Estimated by a model fitted to DFT

- P21 Te2O5(100) on C2/c Y2SiO5(11-1): estimated r2SCAN+rVV10 work per unit area to separate the interface into two free surfaces 1.49 J/m²
- SrAg5 (10-10) deposited on AuSn (10-10): estimated r2SCAN+rVV10 work per unit area to separate the interface into two free surfaces 1.92 J/m²
- NbSi2 (10-10) deposited on TiIr3 (110): estimated r2SCAN+rVV10 work per unit area to separate the interface into two free surfaces 5.85 J/m²
- HfTe3 (001) deposited on PbI2 (0001) [4H polytype]: estimated r2SCAN+rVV10 (remark: this method failed a lab check: work of separation) work per unit area to separate the interface into two free surfaces 0.23 J/m²
- Fm-3m TaN(100) on Fm-3m Fe3Si(110): estimated r2SCAN+rVV10 work per unit area to separate the interface into two free surfaces 2.86 J/m²
- Ba3MgNb2O9 (0001) deposited on CaPdF6 (01-12): estimated r2SCAN+rVV10 work per unit area to separate the interface into two free surfaces 1.07 J/m²
- NbPd3 (112) deposited on monoclinic MoO2 (010): estimated r2SCAN+rVV10 work per unit area to separate the interface into two free surfaces 2.07 J/m²
- VNi3 (001) deposited on TiSe (10-10): estimated r2SCAN+rVV10 work per unit area to separate the interface into two free surfaces 3.05 J/m²
- Ni (001)/MoO2 (100) (tugarinovite structure) stack: estimated r2SCAN+rVV10 (remark: this method has passed no lab check, and failed one on pairs that react) reversible work per unit area to separate the interface into two free surfaces 2.3 J/m²
- YNi2 (110) deposited on Ta3Al2C (110): estimated r2SCAN+rVV10 work per unit area to separate the interface into two free surfaces 4.45 J/m²
- LaSe (100) deposited on Sb2Se3 (100): estimated r2SCAN+rVV10 (remark: this method failed a lab check: work of separation) work per unit area to separate the interface into two free surfaces 1.03 J/m²
- I4/mmm VNi3(101) on P-6m2 InSe(0001): estimated r2SCAN+rVV10 (remark: this method failed a lab check: work of separation) work per unit area to separate the interface into two free surfaces 1.78 J/m²
- LaB6 (111) deposited on SrMg (100): estimated r2SCAN+rVV10 work per unit area to separate the interface into two free surfaces 1.4 J/m²
- P6/mmm AlB2(10-12) on C2/m GaTe(20-1): estimated r2SCAN+rVV10 (remark: this method failed a lab check: work of separation) work per unit area to separate the interface into two free surfaces 0.32 J/m²
- Fm-3m PbSe(110) on Fddd InOF(101): estimated r2SCAN+rVV10 work per unit area to separate the interface into two free surfaces 0.7 J/m²
- TiN (100) deposited on RbF (100): estimated r2SCAN+rVV10 (remark: this method failed a lab check: work of separation) work per unit area to separate the interface into two free surfaces 0.45 J/m²